Machine-learning estimates, not calculations

estimated r2SCAN+rVV10 gives the HgIn(01-12)/NaF(100) interface (remark: this method failed a lab check: work of separation) a work of separation of 0.3 J/m².